# Learned estimates of DFT results for materials that may not exist

Q: What does ML-DFT-HSE06 give for gold niobium fluoride (AuNb2F12) (space group P-1)?
A: The birefringence is 0.07.